Estimates, from a fitted model

# ML-estimated bandgap [eV]; ML-estimated Debye temperature [K]; ML-estimated incompressibility [GPa]; ML-estimated enthalpy of formation [eV/atom]
K2MgI4 = 4.61 134 13.7 -1.5
B0.25Sc0.75PS4 = 2.61 256 22.5 -0.9
HgIn4Sb0.32As3.68S = 0.33 209 57 -0.28
Ba2HoNbO6 = 3.80 440 148 -3.4
CaAg2SiTe4 = 1.17 152 34.6 -0.54
Si0.01Ti0.99FO = 1.29 513 117 -3.4
Na0.97Li0.03MnP = 0.97 340 42.6 -0.62
Ag7P3PbSe12 = 1.59 153 35.1 -0.19
AgGaSn2Se6 = 1.63 181 30.9 -0.47
S0.1Te0.9 = 0.54 150 20.0 -0.01
KAsS2 = 2.23 188 15.2 -0.73
Cs4BiSbBr12 = 2.34 117 12.0 -1.3
BaLuCl5 = 6.79 205 31.2 -2.7
CaNdGaO4 = 4.97 466 133 -3.2
Zn2Cu3Se6O18 = 2.89 301 39.8 -1.0
K2Cu0.9Zn0.1Cl4 = 1.92 191 17.3 -1.7